Surrogate-model predictions

{"formula": "P63/mmc MoS2(0001) on I23 Bi12SiO20(110)", "xc": "estimated r2SCAN+rVV10", "work of separation [J/m²]": 0.28}
{"formula": "Mg (0001) [P6₃/mmc]/CdCl₂ (0001) [R3̄m] stack", "xc": "estimated r2SCAN+rVV10", "remark": "this method failed a lab check: work of separation", "work of separation [J/m²]": 0.13}
{"formula": "TbNiSb (110) [F4̄3m]/Si₃Ge (112) [P4̄m2] [diamond structure (110)] stack", "xc": "estimated r2SCAN+rVV10", "work of separation [J/m²]": 2.1}
{"formula": "YNbO₄ (010) [C2/c]/SrWO₄ (112) [I4₁/a] stack", "xc": "estimated r2SCAN+rVV10", "work of separation [J/m²]": 1.02}